Estimates, from a fitted model

Columns: ML-estimated a lattice parameter [Å]; ML-estimated atomic volume [Å³]
tetragonal Er2SnGe2 [P4/mbm]: 6.83, 22.1
tetragonal LaNi2P0.4Ge1.6 [I4/mmm]: 4.250, 16.86
K3CoCl5 [I4/mcm]: 8.41, 27.5
tetragonal La2Li0.58Cu0.42O4 [I4/mmm]: 4.146, 13.20
cubic HoV2 [Fd-3m]: 7.80, 18.85
cubic Re0.21W0.79C [Fm-3m]: 3.879, 10.31
LaAu2Zn [P63/mmc]: 4.774, 21.5
Ir0.15Ru0.85 [P63/mmc]: 3.075, 13.64
hexagonal V2P0.8S0.2C [P63/mmc]: 3.169, 11.20
Y0.97Er0.03GeAu [P63mc]: 4.424, 20.5
cubic HfBF6 [Fm-3m]: 8.32, 16.07
NiIn3 [P42/mnm]: 7.67, 20.6
hexagonal Zr6SiNiO4 [P63/mmc]: 6.023, 14.39
cubic Mg2ScTl [Fm-3m]: 6.75, 21.9
cubic Sr2RbCI3Br2 [Fd-3m]: 12.02, 36.7
hexagonal ScRuFe [P63/mmc]: 4.551, 15.31
rhombohedral Ce8Cd2As [R-3m]: 7.25, 30.6
rhombohedral KAlGeO4 [R-3]: 6.028, 15.23
hexagonal Cs2TeMo3S0.03O11.97 [P63]: 7.68, 16.37
hexagonal MnGaMo [P63/mmc]: 4.900, 14.20
hexagonal HfAuN [P6mm]: 3.287, 14.65
cubic Ni3Ir0.989N0.8Ga0.2 [Pm-3m]: 5.600, 10.94
hexagonal La5Fe3I [P63/mcm]: 9.44, 28.7
rhombohedral TlErTe2 [R-3m]: 4.394, 33.3